ML estimates for known or invented materials (not calculations)

* Ba9Gd2O36Ti12 (Cm): ML-DFT (r2SCAN) static permittivity 64.5
* In3KSe6Tl2 (C2/m): ML-r2SCAN+rVV10 mean electron mass 0.36 electron masses
* InSCl (F-43m): ML-r2SCAN and r2SCAN+rVV10 electronic permittivity 4.45
* La2NiPd2Si3 (Amm2): ML-hybrid DFT (HSE06) predicted band gap 0.00 eV
* Ge4In3OS4Te (P222_1): ML-r2SCAN+rVV10 predicted band gap 0.00 eV
* β-In0.25Ga1.75O3/β-Al1.25Ga0.75O3 on β-AlGaO3(010): an ML model of a dielectric-dependent hybrid with spin–orbit coupling (remark: this method failed a lab check) electron barrier from the first layer into the second 1.68 eV
* Cu4SnP10 (R3m), S on P's site: ML-hybrid DFT (HSE06) (remark: further charges may be stable) transition level above valence band (+1/0) 1.01 eV
* Fm-3m LiI(110) on P4/mmm MnIr(110): ML-r2SCAN+rVV10 (remark: this method failed a lab check) work of separation 1.28 J/m²
* a-Si0.59Ti0.33Y0.08O1.96: ML-hybrid DFT (HSE06) (remark: a learned potential made the glass) predicted gap with tail states 4.62 eV
* ErNiGe3 (Cmmm): ML-DFT (r2SCAN) plasma frequency 4.12 eV
* ordered Hg0.75Cd0.25S (Pmn2_1), point defect H_{i}: ML-DD-RSH-CAM (remark: further charges may be stable) transition level above valence band (+1/0) 1.12 eV
* Br4Cl2K2Re (C2/m): ML-r2SCAN+rVV10 mean electron mass 3.6 electron masses
* BeGe3SeZr2 (P4/nmm), (102) facet: ML-r2SCAN+rVV10 surface energy 1.42 J/m²
* Si-terminated cobalt monosilicide (111)–strontium (111) interface: ML-r2SCAN+rVV10 (remark: this method failed a lab check) work of separation 2.41 J/m²
* AgAs4InSn2 (I-4): ML-r2SCAN+rVV10 bulk modulus 59 GPa
* C15 Ni2Sc: ML-r2SCAN+rVV10, from the Fermi surface mean plasma frequency 3.39 eV
* In0.5625Al0.4375As0.75Sb0.25–In0.25Al0.5625Ga0.1875As heterointerface on a (001) InP substrate: ML-HSE06 with spin–orbit coupling (remark: this method failed a lab check) electron barrier from the first layer into the second 0.15 eV
* a-SiTaOxNy (Si:Ta = 67:33, O:N = 66:34): ML-hybrid DFT (HSE06) (remark: a learned potential made the glass) predicted gap with tail states 3.29 eV
* tungsten mononitride (0001) covered by copper(II) sulfide (0001): ML-r2SCAN+rVV10 (remark: this method failed a lab check) work of separation 4.07 J/m²
* a-SiMgSrOxNy (Si:Mg:Sr = 64:25:11, O:N = 63:37): an ML model of a learned potential density 2.98 g/cm³
* InScSr (P6_3/mmc): ML-DFT (r2SCAN) predicted band gap 0.00 eV
* Rh3NiGe4 (Pm), (11-1) surface: ML-RPBE adsorption energy of S by RPBE -0.72 eV
* β-AlxIn1−xGaO3 (x = 0.75)–β-(AlxGa1−x)2O3 (x = 0.25) heterointerface on a (010) β-Ga2O3 substrate: an ML model of a dielectric-dependent hybrid with spin–orbit coupling (remark: this method failed a lab check) electron barrier from the first layer into the second -0.04 eV
* magnesium metaborate (MgB2O4) (I4_1/acd): ML-hybrid DFT (HSE06) predicted band gap 7.45 eV